Machine-learning estimates, not calculations

α-Al2O3 in R-3c, Be_Al-Be_Al complex; surrogate HSE06; binding energy associated with Be_Al(0) + Be_Al(0) → Be_Al–Be_Al(0) 0.83 eV
monoclinic HfO2 in P21/c, P on Hf's site next to interstitial Cu; ML-predicted HSE06 (remark: shallow levels aren't counted); transition level above valence band (+3/+2) 2.15 eV